A fitted model's guesses

Compound & Symmetry & Functional & Result \\
\hline
tetragonal Sr3Ho2O6 & I4/mmm, tetragonal & ML-r2SCAN+U shifted to the HSE06 gap & refractive index at 589 nm (across c) 1.89 \\
Sr2GaSbO6 & R3 & ML-r2SCAN shifted to the HSE06 gap & direct absorption at 589 nm 0.0 per μm \\
tetragonal TaMn4Nb3Sn4 & I4/mmm, tetragonal & ML-r²SCAN & hydrostatic bulk modulus 109 GPa \\
SrBa6Sn3N2 & Pm & ML-r²SCAN & interband ε2 (1.25 eV) 7.2 \\
tetragonal ZnCr5S8 & I-4m2, tetragonal & ML-r²SCAN & vibrational free energy (100 K) 43.9 meV/atom \\
CaY2Se3 & Immm & ML-r2SCAN+rVV10 & permittivity at 633 nm (ε2) 1.9 \\
MnMgP2Se6 & R3 & ML-r2SCAN+rVV10 and r2SCAN & hole polaron mass 1.66 m_e \\
orthorhombic Pb6S4ICl3 & P2221, orthorhombic & ML-r2SCAN shifted to the HSE06 gap & onset of direct absorption at 1 per μm 2.64 eV \\
RbGa3Te4 & Pbam & ML-r2SCAN+rVV10 shifted to the HSE06 gap & onset of direct absorption at 10 per μm 2.48 eV \\
trigonal Ag2HfS2 & P-3, trigonal & ML-r²SCAN & elastic constant (C13) 50 GPa \\
R3m MoS2(0001) on R-3m Bi2Te2Se(0001) & - & ML-r2SCAN+rVV10 & interface dipole 0.13 eV \\
B10H6Sb2 & P-1 & ML-r2SCAN+rVV10 shifted to the HSE06 gap & refractive index at long wavelengths 2.38 \\
hexagonal Mg2AlPSe2 & P63mc, hexagonal & ML-HSE06 & estimated least direct gap 3.11 eV \\
tetragonal Ca2Ag4Ge3As & P-4m2, tetragonal & ML-r²SCAN & elastic constant (C13) 63 GPa \\
monoclinic BaSrCuO3 & C2/m, monoclinic & ML-r²SCAN & hole polaron mass 2.96 m_e \\
rhombohedral Ho2Co4GaGe & R-3m, rhombohedral & ML-r²SCAN & colour CIELAB (L*) 77.4 \\
monoclinic TiCrB & C2/m, monoclinic & ML-r²SCAN & Young's modulus 374 GPa \\
P3H12NO4F24 & P-1 & ML-r2SCAN+rVV10 & estimated least direct gap 4.48 eV \\
monoclinic ClO2 & P21/c, monoclinic & ML-r2SCAN+rVV10 shifted to the HSE06 gap & birefringence at 589 nm 0.73 \\
cubic Sc2AgIn & Fm-3m, cubic & ML-r²SCAN & reflectance (dip in reflectance) 37.9 % \\
LaInN2 & P3121 & ML-r²SCAN & zero point energy 50.5 meV/atom \\
tetragonal V3Cr2Rh & P4/mmm, tetragonal & ML-r²SCAN & formation energy with spin-orbit coupling -0.15 eV/atom \\
hexagonal LaNi4BiTe2 & P-6m2, hexagonal & ML-r²SCAN & absorption of a small sphere in water (700 to 1350 nm) 7.22 μm²/μm³ \\
Ac2S3 & Pnma & ML-r²SCAN & birefringence 0.030 \\